Values estimated by a neural network for real and hypothetical materials

With ML-r2SCAN, we obtain for Cs6Cd9In2F30 (space group Pc) an ε(0) of 9.
With ML-HSE06, we obtain for C2TiPoO6 (space group R3m) an ε(0) of 22.
With ML-r2SCAN+U+rVV10 and HSE06, we obtain for CsK2In2BiBr9 (space group P3_221) an ε(0) of 10.
With ML-r2SCAN0, we obtain for TlLaMo2O8 (space group I-4) an ε(0) of 15.
With ML-r2SCAN, we obtain for Na4SnCl6 (space group Cmcm) an ε(0) of 14.
Calculations on KLiTe (space group P4/nmm) with ML-r2SCAN and r2SCAN+rVV10 yield an ε(0) of 7.
Calculations on CdSnTa2S8 (space group C2/c) with ML-HSE06 yield an ε(0) of 17.
With ML-r2SCAN+rVV10, we obtain for Ag2HgSiTe2Se2 (space group C2) an ε(0) of 16.